These calculated values have been blurred a little, so none is exact.

Note that the approximate r2SCAN E_m (3D, upper bound) for B migration by the interstitial mechanism in TaN (P-6m2, WC-type) is about 2.3 eV.
Approximate r2SCAN predicts the energy for P-site substitution in the second InP atomic layer with respect to the main interfacial site for C in place of As or P at the interface of In0.5Al0.5As on InP(001) (1.43×10¹⁴ per cm²) to be about 0.23 eV.
For an oxygen divacancy (V_O–V_O) in corundum (Al2O3), the (4+/2+) thermodynamic transition level above the valence band edge expected from approximate PBE0 is 2.98 eV.
The approximate HSE06 + spin-orbit coupling valence band offset (Si0.28125Ge0.71875 relative to Si0.75Ge0.25) for the interface of Si0.28125Ge0.71875 with Si0.75Ge0.25 grown on Si0.75Ge0.25(001) is about 0.54 eV.
Method: approximate HSE06 + spin-orbit coupling; property: valence band offset (InAs0.9375Sb0.0625 relative to AlAs0.125Sb0.875); structure: InAs0.9375Sb0.0625/AlAs0.125Sb0.875 on InAs(001); value: about 0.0 eV.
For the S–F complex (S_O–F_i) in monoclinic HfO2 (P21/c) (remark: S_O–F_i can rearrange into a lower defect), approximate HSE06 gives the (2+/1+) thermodynamic transition level below the conduction band edge as 3.70 eV.
The approximate r2SCAN+rVV10 with HSE06 band edges number for the conduction band offset (SrZrO3 relative to Ag2BaGeS4) of Pm-3m SrZrO3(100) on I-42m Ag2BaGeS4(001) is 0.78 eV.
[approximate r2SCAN] The grain boundary segregation energy for the lowest-energy site for chromium in ruthenium at 450 K is 0.0 eV.
Evaluating the (1-/2-) thermodynamic transition level above the valence band edge for the vacancy–H complex (V_W–H_i) in 2H-WSe2 with approximate HSE06 gives 0.5 eV.
What does approximate r2SCAN+rVV10 with HSE06 band edges give for the E_F − E_v at the interface of CuNbO3(021) [C2/m] covered by RuB2(100) [Pmmn] (remark: this method failed a lab check: a barrier's change between two metals on one substrate)? 1.61 eV.
What does approximate HSE06 give for the (1+/0) thermodynamic transition level above the valence band edge of the Ge–Mn complex (Ge_Ga–Mn_Ga) in alpha-GaN? about 1.03 eV.
Using approximate HSE06, we find that the metastable (1-/2-) thermodynamic transition level below the conduction band edge for the Si–vacancy complex (Si_Al–V_N) in w-AlN is about 0.17 eV.
The predicted (4-/6-) thermodynamic transition level below the conduction band edge for a hafnium–oxygen divacancy (V_Hf–V_O) in ferroelectric orthorhombic HfO2 (remark: v_Hf–v_O(-4) may not be converged; v_Hf–v_O(-6) may not be converged), using approximate HSE06, is about 0.33 eV.
The approximate HSE06 functional places the association energy (energy cost of separating the pair) for Fermi energy at the valence band edge for Si on Hf's site next to interstitial H in HfSiO4 (I41/amd) (remark: the host may rearrange around Si_Hf(+2)) at about 0.03 eV.
The approximate r2SCAN data give the E_m along [0 0 1] for Ga_i diffusion in rutile TiO2 (charge state +3) as 0.17 eV.
Modelling Pt_i diffusion in rutile TiO2 (charge state +2) with approximate HSE06, one finds that the E_m along [0 0 1] is 0.9 eV.
